Estimates, from a fitted model

For each compound: ML-estimated highest zone-center phonon frequency [cm⁻¹]; ML-estimated incompressibility [GPa]; ML-estimated volume per atom [Å³]; ML-estimated shear modulus [GPa]
copper(II) hexafluorozirconate, 680 11.7 14.51 19
Sr2Re2O7, 700 169 12.77 79
K2GeO3, 790 47.4 17.18 21
SnSiSe3, 500 22.8 26.4 14
orthorhombic NbIrS4 (space group Pmn21, #31), 430 63 18.60 36
CuF8Na6, 450 46.9 12.41 27
NaCa3As4H8NO16, 2000 49.3 11.59 23
Cu2TaHSe5, 940 24.4 22.2 14